| Crystal | Symmetry | Case | Functional | Remark | Result |
|---|---|---|---|---|---|
| crystalline Zr3MoC4 on amorphous Al2O3 | - | - | ML-r2SCAN | a learned potential made the glass | work per unit area to separate the interface without relaxation 1.41 J/m^2 |
| NbB2/β-Ga2O3(010) metal-semiconductor junction | - | - | ML-r²SCAN with HSE06 band edges | this method failed a lab check | E_c − E_F at the interface 0.41 eV |
| K3NdTl16ZnSb2Te15 | P212121 | Li on Zn's site | ML-r²SCAN with HSE06 band edges | further charges may be stable; 4f levels left out | charge-state transition level (+/0) referenced to the VBM 0.01 eV |
| Li9Al2GaSb6 | Pnma | (001)-oriented surface, from the bulk band edges | ML-r²SCAN+rVV10 | - | IP 3.73 eV |
| Au3IrSi | P2_13 | (210)-oriented surface | ML-r2SCAN | - | work function Φ 5.07 eV |
| RhTaO4 | Cmmm | (021)-oriented surface | ML-r2SCAN | - | work function Φ 5.78 eV |
| SrPdGeO5 | C2/c | - | ML-r²SCANh | without LO-TO splitting | maximum zone-center phonon frequency (no LO-TO splitting) 811 1/cm |
| Ba0.5Pb0.5TiO3/BaTi0.75Ge0.25O3 on Sr0.5Pb0.5SnO3(001) | - | - | an ML model of a dielectric-dependent hybrid + SOC | this method failed a lab check | E_c(BaTi0.75Ge0.25O3) - E_c(Ba0.5Pb0.5TiO3) 0.08 eV |